Machine-learning estimates (not calculations).

ML-r2SCAN predicts that ordered Sc0.25Ga0.75N (P6_3mc, no. 186) has a r2SCAN electronic dielectric constant of 5.75.
ML-r2SCAN on a learned potential's paths predicts that O migration by the interstitial mechanism in O3As (Pm-3m) (charge: 1, path: the easiest) has a diffusion energy barrier of 0.69 eV.
ML-r2SCAN predicts that B6 Nb1 Re2 (R-3m, no. 166) has a bulk modulus of 329 GPa.
an ML model of a dielectric-dependent hybrid + spin-orbit coupling predicts that the SrSnO3/Ca0.5Sr0.5SnO3 interface, pseudomorphic on KTaO3(001) (remark: this method failed a lab check) has a valence band lineup (SrSnO3 measured from Sr0.5Ca0.5SnO3) of 0.02 eV.
ML-r2SCAN+U+rVV10 gives a (11-2) slab of H2 Hg1 O8 S2 (P2_1/c, no. 14) an E_vac − E_VBM of 8.29 eV.
ML-r2SCAN predicts that ordered Al0.25Ga0.75 (Cmcm, no. 63) has a shear modulus of elasticity of 17.1 GPa.
ML-r2SCAN gives Ba7Pt3 (C2/c) an electrical resistivity at 300 K of 94 micro-ohm cm.
ML-r2SCAN gives a (010) slab of ordered MgTe0.5Se0.5 (Pmmn, no. 59) (from the bulk band edges) an E_vac − E_VBM of 4.88 eV.
ML-r2SCAN+rVV10 with HSE06 band edges gives Cu2ZnGeSe4 (001)/Ga2AsP (100) [zincblende (110)] a valence band lineup (Cu2ZnGeSe4 measured from Ga2AsP) of 0.24 eV.
ML-r2SCAN+rVV10 with HSE06 band edges gives TiAl(101) on V2O5(001) (shcherbinaite structure) an n-type Schottky barrier of 0.33 eV.
ML-r2SCAN predicts that amorphous SiO2/HfO2 with a mixed-oxide dipole layer (75% Be, 25% V) (remark: a learned potential made the glass; this method failed a lab check; the HfO2 is largely crystalline) has a change in threshold voltage of 0.089 V.
ML-r2SCAN with hybrid band edges gives amorphous Sc0.5Si0.5O1.07N0.46 on monolayer MoTe2 (remark: a learned potential made the glass; this method failed a lab check) an electron tunneling barrier of 1.77 eV.
ML-RPBE gives a (0001) slab of B1 Pt4 Yb1 (P6/mmm, no. 191) a RPBE adsorption energy of C of 2.42 eV.
ML-r2SCAN with HSE06 band edges predicts that Pt_O in low-BaSi2O5 (remark: further charges may be stable) has a transition level ε(−/0) measured from the VBM of 4.32 eV.
ML-HSE06 + spin-orbit coupling predicts that the Ga0.25In0.75As/GaSb0.125As0.875 interface, pseudomorphic on InP(001) (remark: this method failed a lab check) has a valence band lineup (In0.75Ga0.25As measured from GaAs0.875Sb0.125) of -0.18 eV.
ML-r2SCAN gives Sr2 Y3 (P4/nmm, no. 129) a predicted bandgap energy of 0.00 eV.